Estimates for ideal, clean interfaces

Task: estimate the ML-r2SCAN+rVV10 result for bcc Cr(100) on top of tetragonal AgAlSe2(101) (remark: this method failed a lab check: work of separation).
Answer: work of separation 1.66 J/m²

Q: What does ML-r2SCAN+rVV10 give for orthorhombic RuGa2(010) on top of β-TeO3(0001)?
A: The work of separation is 3.31 J/m².

Q: What does ML-r2SCAN+rVV10 give for PbFCl-type LaSF(001) on top of orthorhombic ScAlN2(010) [wurtzite (10-10)]?
A: The work of separation is 1.05 J/m².

Q: What does ML-r2SCAN+rVV10 give for Ag(111)/diamond-type C(001) (remark: this method failed its lab check)?
A: The work of separation is 1.9 J/m².

Q: What does ML-r2SCAN+rVV10 give for α-Th(111) on top of face-centered cubic Rh(110)?
A: The work of separation is 5.3 J/m².

Task: estimate the ML-r2SCAN+rVV10 result for tetragonal TiAlN2(001) [rock salt (100)] on top of tetragonal Sn(101).
Answer: work of separation 1.44 J/m²

Task: estimate the ML-r2SCAN+rVV10 result for hexagonal Sc5Ge3(10-10) on top of orthorhombic CoB(110).
Answer: work of separation 4.24 J/m²

Task: estimate the ML-r2SCAN+rVV10 result for Fm-3m Li3Sb(111) on Fm-3m Na2Se(111).
Answer: work of separation 0.67 J/m²

Task: estimate the ML-r2SCAN+rVV10 result for cubic Laves phase HfMo2(111) on top of cubic Fe(100).
Answer: work of separation 4.53 J/m²

Task: estimate the ML-r2SCAN+rVV10 result for P-3m1 Sb2Te(0001) on I-4 Ni3P(110).
Answer: work of separation 1.2 J/m²

Task: estimate the ML-r2SCAN+rVV10 result for I41md NbP(101) on Pm-3m HfRu(110).
Answer: work of separation 3.78 J/m²

Q: What does ML-r2SCAN+rVV10 give for Fm-3m Li2O(111) on P-3m1 Ag2BaS2(0001)?
A: The work of separation is 0.53 J/m².